Values estimated by a neural network (not first-principles results):

When InSe (0001) [P6_3/mmc] with a fcc Pt (100) overlayer is calculated with ML-r²SCAN+rVV10 (remark: this method failed a lab check), the work of separation W_sep is 1.19 J/m².
When F-43m AlP(110) on Im-3 AuSb3(110) is calculated with ML-r²SCAN+rVV10 (remark: this method failed a lab check), the work of separation W_sep is 0.95 J/m².
When P63/mmc La(0001) on Pm-3m YPt(110) is calculated with ML-r²SCAN+rVV10 (remark: this method failed a lab check), the work of separation W_sep is 2.02 J/m².
We ran ML-r²SCAN+rVV10 on hexagonal WC (10-10) with a hexagonal Ti2InN (0001) overlayer (remark: this method failed a lab check) and found that its work of separation W_sep is 6.31 J/m².
When triclinic CaGe2O5 (10-1) with a hexagonal Ti2AlC (0001) overlayer is calculated with ML-r²SCAN+rVV10 (remark: this method failed a lab check), the work of separation W_sep is 4.57 J/m².
We ran ML-r²SCAN+rVV10 on monoclinic Y2MoO6 (010) with a fcc Pt (111) overlayer, coincidence cell 2 (remark: this method failed a lab check) and found that its work of separation W_sep is 1.27 J/m².
When zinc-blende BeTe (110) with a fcc Pt (111) overlayer is calculated with ML-r²SCAN+rVV10 (remark: this method failed a lab check), the work of separation W_sep is 1.94 J/m².
When P63/mmc Ti2AlN(0001) on Pnma GeS(100) is calculated with ML-r²SCAN+rVV10 (remark: this method failed a lab check), the work of separation W_sep is 3.25 J/m².